formula, space group, theory, largest longitudinal d [pC/N]
InAl3Sb4, #215, ML-r²SCAN, 1.2
ZnBe2S3, #9, ML-r²SCAN, 0.9
KGe2N3, Cmc21, ML-r²SCAN, 1.7
RbPb2I2Br3, #121, ML-r²SCAN, 7.4
Gd2Co2Mo3As2O20, #109, ML-r2SCAN+U and HSE06, 3.4
BeSnAs2, #33, ML-r2SCAN+rVV10 and r2SCAN, 0.9
CaNiP2O7, #28, ML-r2SCAN+U and HSE06, 3.3
MgSr3Ge2, #26, ML-r²SCAN, 6.4